Machine-learning estimates, not calculations

Task: estimate the ML-r²SCAN+rVV10 result for cubic YNiBi (110) with a cubic Rb2S (110) overlayer.
Answer: work of interfacial separation 0.86 J/m^2

Task: estimate the ML-r²SCAN+rVV10 result for trigonal Li2ZrF6 (10-10) with an orthorhombic SrSi6N8 (100) overlayer.
Answer: work of interfacial separation 1.6 J/m^2